Machine-learning estimates, not calculations

HfZrO4 (Pc), W on the Hf sublattice adjacent to the Ge-on-Zr substitution, an ordered alloy
functional: ML-predicted HSE06
remark: shallow levels aren't counted
+2/+1 ionization level above the VBM: 3.23 eV

ferroelectric orthorhombic HfO2, Mo on Hf's site next to Si on Hf's site
functional: ML-HSE06
remark: shallow levels aren't counted
transition level above valence band (-6/-8): 6.07 eV

α-quartz SiO2, one N atom in place of a host O atom and the O interstitial side by side
functional: estimated HSE06
remark: shallow levels aren't counted
-1/-3 level below the conduction band minimum: 1.68 eV

zinc-blende GaP, 1NN complex of Li on the Ga sublattice with Cd occupying one Ga site
functional: ML-estimated HSE06
neutral binding energy: 0.51 eV

monoclinic ZrO2, Y-on-Zr substitution adjacent to a single Li atom replacing Zr
functional: ML-predicted HSE06
binding energy (positive if they attract) (between neutral defects): 1.25 eV

zinc-blende CdTe, Br_Te-Hf_Cd pair
functional: estimated HSE06
remark: shallow levels aren't counted
transition level above valence band (+3/+1): 1 eV

wurtzite AlN, nearest-neighbor pair of a nickel interstitial and calcium replacing an aluminum atom
functional: surrogate HSE06
binding energy of the pair in charge state +1: 1.65 eV

litharge-type SnO, B_Sn-Cu_i complex
functional: ML-estimated HSE06
binding energy (positive if they attract) (B_Sn(-1) + Cu_i(+1) → B_Sn–Cu_i(0)): 0.89 eV

β-Si3N4, In substituting for Si and substitutional Sn on the Si site on neighbouring sites
functional: estimated HSE06
binding energy with pair and constituents neutral: -0.02 eV

wurtzite GaN, nearest-neighbor pair of a Be_i interstitial and Re replacing a Ga atom
functional: ML-estimated HSE06
remark: shallow levels aren't counted
transition level above valence band (+5/+4): 0.06 eV

Ge (Fd-3m), F migration by the vacancy mechanism, diamond-cubic, on Ge's site, paired with a vacancy of Ge, charge -1
functional: ML-HSE06
long-range migration barrier: 1.52 eV

bixbyite Y2O3, complex of a Hf_Y substitution and P substituting for O
functional: surrogate HSE06
fixed-charge binding energy (q = 0): 0.82 eV

CoSi2 (Fm-3m), substitutional Mn on the Si sublattice diffusing with a Si vacancy, fluorite-type
functional: ML-r2SCAN
migration barrier: 1.88 eV

SiC (P63mc), vanadium migration by the interstitial mechanism, 4H, charge +1
functional: ML-predicted HSE06
migration barrier: 3.18 eV

InGaZnO4 (P2/m), Sn-on-Ga substitution in the first coordination shell of substitutional Y on the Ga site, an ordered alloy
functional: ML-estimated HSE06
binding energy (positive if they attract) (Fermi level at the conduction band's bottom): 0.03 eV

bulk 2H-MoS2, O_S substitutional defect immediately neighbouring Hf on the Mo sublattice
functional: ML-predicted HSE06
fixed-charge binding energy (q = -1): 0.51 eV

Cu2O (Pn-3m), mobile interstitial Pt, q = 0, cuprite
functional: ML-predicted r2SCAN
kinetic barrier to long-range diffusion: 0.82 eV

zinc-blende InP, complex of a C_In substitution and Nb in place of one In atom
functional: surrogate HSE06
complex binding energy for total charge +1: 0.42 eV

cubic Sc2O3 (Ia-3), nearest-neighbor pair of a hafnium atom occupying a scandium site and fluorine in place of one oxygen atom
functional: ML-HSE06
remark: shallow levels aren't counted
distance of the 0/-1 level below the conduction band: 0.26 eV

La2O3 (P-3m1), diffusing Ta interstitials with charge +2, hexagonal
functional: estimated r2SCAN
migration enthalpy: 1.72 eV

GaSb (F-43m), Ge migration by the interstitial mechanism, zinc-blende, charge 0
functional: ML-predicted r2SCAN
energy barrier for diffusion (excluding formation): 0.59 eV

rhombohedral LaAlO3, complex of Si in place of one La atom and substitutional Sr on the La sublattice
functional: ML-estimated HSE06
remark: shallow levels aren't counted
E(0/-2) − E_VBM: 4.74 eV

zinc-blende GaAs (F-43m), Cu on Ga's site next to Sr on Ga's site
functional: ML-predicted HSE06
fixed-charge binding energy for Cu_Ga(-1) + Sr_Ga(-1) → Cu_Ga–Sr_Ga(-2): 0.03 eV

Si-I, extra, interstitial Be atom beside Sb substituting for Si
functional: ML-estimated HSE06
binding energy associated with Sb_Si(+1) + Be_i(0) → Sb_Si–Be_i(+1): 0.37 eV